Estimates, from a fitted model

Each compound, then its ML-estimated Debye characteristic temperature [K]
Y$_{0.8}$Bi$_{1.2}$O$_3$: 310
Ni$_2$SnGa: 270
Cd2Sn: 180
VSiIr2: 330
CaGe$_{5.95}$Si$_{1.05}$P$_{10}$: 360
Na3NdAs2: 290
HoPt$_{1.53}$Zn$_{0.47}$: 250
Ce0.5La0.5O1.885: 430
MnCaAs$_2$: 280
Sm(GaCo)$_2$: 330
Ba$_2$Ir$_3$Sb$_4$: 200
Ge9Os8Sm26: 210
SrTaSi: 250
LaAl$_4$Sb$_2$Ir: 300
Cu(NiSe)$_2$: 260
Sc6Sn16Ir7: 260